Estimated by a model fitted to DFT

3C-carborundum, pair made of S incorporated on the C sublattice and an interstitial Cr atom by ML-predicted DFT-HSE06 (remark: shallow levels aren't counted) => (4+/3+) CTL above the VBM 0.21 eV
HfO2 (Pca21), vacancy of Hf next to interstitial Cr by ML-predicted DFT-HSE06 (remark: shallow levels aren't counted) => (0/−) CTL above the VBM 1.98 eV
SnO2 (P42/mnm), Br migration by the interstitial mechanism, rutile, charge +1 by ML-predicted DFT-r2SCAN => migration barrier 0.54 eV
zinc blende gallium(III) arsenide (F-43m, no. 216), pair made of Cu incorporated on the Ga sublattice and an interstitial O atom by ML-predicted DFT-HSE06 => binding energy (> 0 is attractive) for Cu_Ga′ + O_i× ⇌ (Cu_Ga–O_i)′ 0.17 eV